Properties predicted by machine learning for materials that may not exist (not calculations)

We ran ML-r2SCAN on NaNb3O8 (sodium triniobate) [C2/c] and found that its dimensionless Fröhlich hole–phonon coupling constant is 4.3.
We ran ML-r2SCAN on ordered CuAl0.5Ga0.5S2 [I-4] and found that its dimensionless Fröhlich hole–phonon coupling constant is 0.62.
When CuGe12Si16Sb3 [P1] is calculated with ML-r2SCAN, the dimensionless Fröhlich hole–phonon coupling constant is 0.039.
When Mg2HgSe3 [Imm2] is calculated with ML-r2SCAN+rVV10 and r2SCAN, the dimensionless Fröhlich hole–phonon coupling constant is 1.66.
When Na2GeSe3 [Pmm2] is calculated with ML-r2SCAN, the dimensionless Fröhlich hole–phonon coupling constant is 2.44.
We ran ML-r2SCAN on Li2GaF5 [Cmcm] and found that its dimensionless Fröhlich hole–phonon coupling constant is 12.8.
We ran ML-r2SCAN on Al6Cu2H4Se3Br9 [P-3] and found that its dimensionless Fröhlich hole–phonon coupling constant is 4.2.
When Na2CuSbS4 [I-42m] is calculated with ML-r2SCAN+rVV10 and r2SCAN, the dimensionless Fröhlich hole–phonon coupling constant is 2.00.
When Li5Al2In3Ge5O20 [Pnma] is calculated with ML-r2SCAN, the dimensionless Fröhlich hole–phonon coupling constant is 6.6.
We ran ML-r2SCAN on NaYSiO4 (sodium yttrium orthosilicate) [Pnma] and found that its dimensionless Fröhlich hole–phonon coupling constant is 6.6.
We ran ML-r2SCAN on Al7Se10 [R32] and found that its dimensionless Fröhlich hole–phonon coupling constant is 3.7.
When Ba3Mo2O9 [R-3c] is calculated with ML-r2SCAN, the dimensionless Fröhlich hole–phonon coupling constant is 7.1.